| Formula | Method | Remark | Electron barrier [eV] |
|---|---|---|---|
| ScNi/F-terminated diamond(100) Schottky junction | ML-r²SCAN with HSE06 band edges | this method failed a lab check | 0.44 |
| OsB2 on Si(001), with segregated Au | ML-r²SCAN with HSE06 band edges | this method failed a lab check | 0.58 |
| Pt₃Ga/AlN(101̄0) Schottky junction | ML-r²SCAN with HSE06 band edges | this method failed a lab check | 3.15 |
| MoIr on InGaAs2(001) | ML-r²SCAN with HSE06 band edges | this method failed a lab check | -0.02 |